Ca2MnIr (#123) / ML-r²SCAN / mean imaginary part of the interband dielectric function from 800 to 2500 nm: 25
Ba3In4Sn7 (#12) / ML-r²SCAN / mean imaginary part of the interband dielectric function from 800 to 2500 nm: 48
Fe3Li (#10) / ML-r²SCAN / mean imaginary part of the interband dielectric function from 800 to 2500 nm: 28
Sr5Pd4Si6 (#26) / ML-r²SCAN / mean imaginary part of the interband dielectric function from 800 to 2500 nm: 20
Zr8SiAs15 (#162) / ML-r²SCAN / mean imaginary part of the interband dielectric function from 800 to 2500 nm: 26
LaPd6Mg6 (#164) / ML-r²SCAN / mean imaginary part of the interband dielectric function from 800 to 2500 nm: 47
Sr3Ga11 (#71) / ML-r²SCAN / mean imaginary part of the interband dielectric function from 800 to 2500 nm: 45
MnFe4Ir (#65) / ML-r²SCAN / mean imaginary part of the interband dielectric function from 800 to 2500 nm: 38
ScTi2B6 (#191) / ML-r²SCAN / mean imaginary part of the interband dielectric function from 800 to 2500 nm: 15
Y4Ag6PdPt (Pmm2) / ML-r²SCAN / mean imaginary part of the interband dielectric function from 800 to 2500 nm: 37
LaRhInAl4 (P4/mmm) / ML-r²SCAN / mean imaginary part of the interband dielectric function from 800 to 2500 nm: 22
AuSn3P (P21/m) / ML-r²SCAN+rVV10 / mean imaginary part of the interband dielectric function from 800 to 2500 nm: 42
LaIr2Zn2 (#139) / ML-r²SCAN / mean imaginary part of the interband dielectric function from 800 to 2500 nm: 29
Mg4Co3Au (R-3m) / ML-r²SCAN / mean imaginary part of the interband dielectric function from 800 to 2500 nm: 34
WMgCoAl (F-43m) / ML-r²SCAN / mean imaginary part of the interband dielectric function from 800 to 2500 nm: 30
Mg17Mn2In13Au12 (Cmmm) / ML-r²SCAN / mean imaginary part of the interband dielectric function from 800 to 2500 nm: 56
Zn2SnC2 (#64) / ML-r²SCAN / mean imaginary part of the interband dielectric function from 800 to 2500 nm: 14
Pd4AuZn3 (#166) / ML-r²SCAN / mean imaginary part of the interband dielectric function from 800 to 2500 nm: 27
Pd2In3 (#1) / ML-r²SCAN / mean imaginary part of the interband dielectric function from 800 to 2500 nm: 43
Sr2Ir3KSn4 (#115) / ML-r²SCAN / mean imaginary part of the interband dielectric function from 800 to 2500 nm: 35
Ba2Pd4AlZn (#164) / ML-r²SCAN / mean imaginary part of the interband dielectric function from 800 to 2500 nm: 23
Ti2MnP2 (#127) / ML-r²SCAN / mean imaginary part of the interband dielectric function from 800 to 2500 nm: 37
Nb3Sc4Sn2 (#164) / ML-r²SCAN / mean imaginary part of the interband dielectric function from 800 to 2500 nm: 37
Sr2LaZn (R3) / ML-r²SCAN / mean imaginary part of the interband dielectric function from 800 to 2500 nm: 36